Compound  Space group  Method  B_0 [GPa]
Fe2AgB  Cmcm  ML-r²SCAN  160